Estimates for ideal, clean interfaces

Formula & Theory & Remark & W_sep [J/m²] \\
\hline
orthorhombic ThSe2 (101) covered by NaTl-type LiGa (110) & ML-estimated r²SCAN+rVV10 & this method failed a lab check: work of separation & 0.9 \\
P63/mmc Tl(10-10) on P63/mmc Ru(0001) & ML-estimated r²SCAN+rVV10 & - & 2.3 \\
cubic LaNi2 (100) covered by α-V2C (110) & ML-estimated r²SCAN+rVV10 & - & 3.9 \\
hexagonal WSe2 (0001) covered by tetragonal KN3 (112) & ML-estimated r²SCAN+rVV10 & - & 0.3 \\
P4/mmm TaRu(110) on P63/mmc Tc(10-10) & ML-estimated r²SCAN+rVV10 & - & 5.2 \\
Chevrel-phase Mo3Te4 (10-11) covered by TiSi2 (010) (Cmcm) & ML-estimated r²SCAN+rVV10 & - & 1.7 \\
cubic AlAs (111)A covered by cubic Si (111) & ML-estimated r²SCAN+rVV10 & - & 1.7 \\
fcc Au (111) covered by NiAs-type RhTe (10-11) & ML-estimated r²SCAN+rVV10 & - & 1.8 \\
trigonal SrGeTeO6 (0001) covered by hexagonal Ru (10-11) & ML-estimated r²SCAN+rVV10 & this method failed a lab check: work of separation & 0.5 \\
hexagonal Hf2S (10-10) covered by cubic SrMg (110) & ML-estimated r²SCAN+rVV10 & - & 1.6 \\
B2 TiRe (110) covered by bcc Ta (110) & ML-estimated r²SCAN+rVV10 & - & 5.3 \\
Fm-3m ScS(100) on Fm-3m GeTe(100) & ML-estimated r²SCAN+rVV10 & this method failed a lab check: work of separation & 0.7 \\
L12 ThRh3 (110) covered by trigonal Zr5Te6 (10-11) & ML-estimated r²SCAN+rVV10 & - & 3 \\
hexagonal Zr5Si3 (10-10) covered by fcc Pd (110) & ML-estimated r²SCAN+rVV10 & - & 5.2 \\
Pd(001) on B2O3(01−11) (trigonal boria structure) & ML-estimated r²SCAN+rVV10 & this method failed a lab check: a work of adhesion's change between two substrates & 0.5 \\
hexagonal Pm (0001) covered by tetragonal CuAl2 (110) & ML-estimated r²SCAN+rVV10 & - & 2.7 \\